Predictions of a model fitted to DFT for materials that may not exist (not calculations)

ML-r2SCAN with HSE06's shift gives amorphous Al₂O₃-HfO₂-La₂O₃-ZrO₂ (molar ratio 35.5:42:9.4:13) (remark: a learned potential made the glass; this method failed a lab check) an estimated E_g (Tauc) of 5.70 eV.
ML-DFT-r2SCAN gives Fe₆₃B₃₁Zr₆ glass (remark: a learned potential made the glass) a mass per unit volume of 7.06 g/cm³.
ML-r2SCAN+rVV10 with HSE06 band edges gives Fe on the Ca site (Fe_Ca) in CaSr₂N₂ in #72 (remark: further charges may be stable) a (1+/0) charge transition level above the VBM of 1.28 eV.
ML-DFT-r2SCAN gives Zr₆₄Cu₁₆Ta₁₀Co₁₀ glass (remark: a learned potential made the glass; the modulus is about 15% above a fully relaxed glass's) a tensile modulus of 73 GPa.
ML-DFT-r2SCAN gives the (041) facet of TaMg₆O₈ in #67 (from the bulk band edges) a VBM depth below vacuum of 2.72 eV.
ML-r2SCAN+rVV10 with HSE06 band edges gives the Ir(100)/1L-ZrS₂ junction (remark: this method failed a lab check) a Schottky barrier to the conduction band of 0.75 eV.
ML-DFT-r2SCAN gives the (10-11) facet of Ge₃CuAl₃Ni₂ in #189 a work function Φ of 4.49 eV.
ML-DFT-r2SCAN gives the (010) surface of SrNi2Ge in Pmmn a work function Φ of 3.39 eV.
ML-DFT-r2SCAN predicts that amorphous Ga37Mo21Bi22Pb20 oxide (remark: a learned potential made the glass) has a dielectric constant κ (static) of 16.9.
ML-DFT-r2SCAN predicts that the (103) facet of Al₂CuFe in #123 has a surface formation energy of 1.81 J/m2.
ML-r2SCAN+rVV10 gives amorphous Nb₄₆Si₃₅N₁₉ (mass density 2.460 g cm⁻³) (remark: a learned potential made the glass) a formation energy of -0.42 eV atom⁻¹.
ML-r2SCAN+rVV10 predicts that La₅Ac₁₁Ba₂Sb₆Te₁₂ in #123 has an estimated energy band gap of 0.00 eV.